At the ML-r2SCAN+rVV10 level, the (101) surface plane of Pd7Pt3 [C2/m, #12] shows a surface energy σ of 2.07 J/m2.

According to ML-DFT (r2SCAN), RuRhSn [P-62m] has a G-modulus of 73 GPa.

According to ML-r2SCAN+U, BeFeRhO4 [Imma] (at 300 K) has a phonon thermal conductivity of the isotopically pure crystal of 28.3 W/(m K).

According to ML-RPBE, the (10-1) surface plane of Ti12N13 [C2/m, #12] has a RPBE-calculated adsorption energy E_ads for CO of -0.52 eV.